Estimates, from a fitted model

For each compound: ML-estimated volume per atom [Å³]; ML-estimated modulus of rigidity [GPa]; ML-estimated thermal expansion coefficient [10⁻⁶/K]
Fe₂InLa is 20.6 31.5 13
SbBr2C4Se4N2F4 is 21.3 5.3 26
C8H8Ba3K2O16 is 12.50 12.5 24
CuO₅Pr₂Sr is 14.18 60 10
AuSeBr7 is 32.7 5.4 34
As₆CaCo₄Zr₂ is 16.42 67 12
CdGeLi₂Te₄ is 30.1 10.8 12
F₁₂Li₂OZr₃ is 11.63 37.1 14
K₃Se₄Yb₂ is 30.2 17.1 22
Cu₄Mn is 12.48 48.9 17
C₉Co₂O₉ is 15.96 10.4 14
Br₆Cu₇O₈Se₂ is 18.14 15.1 19
MgSe₃ is 23.9 19.6 16
HoPdPt is 18.16 59 11
CuEr₃S₇Si is 19.59 38.3 10
ordered CK₀.₅Rb₀.₅N is 24.3 5.3 32
Cs2Cu3As4O14 is 15.50 21.1 13
CaIr₃Nd₂O₁₀ is 12.35 65 8
Dy₂Eu₄O₁₆Ti₃Tl₂ is 13.58 65 7.8
H4LiO2S2N3 is 11.62 7.8 30
I₃LiTl₂ is 35.8 7.1 37
Gd₂H₂O₁₁SW₂ is 12.36 32.8 12
Al₂Er₂O₁₃Sr₅Zr is 14.12 67 9
CeCoFGe is 17.06 48.7 14
C₉InO₉Ru₂ is 17.38 9.8 10
Sb₃Tm₄ is 26.5 37.1 12
LaCr₀.₀₆V₀.₉₄O₄ is 14.03 40.8 6.2
Si₄V₂Zr₃ is 16.15 99 9
Ga₄O₈Si is 10.56 82 5.7
BiCl₆Ga (P2₁/c) is 28.9 7.4 25
NaTbF5 is 13.12 23.0 19
CaAs2MgO7 is 12.42 45.6 7.3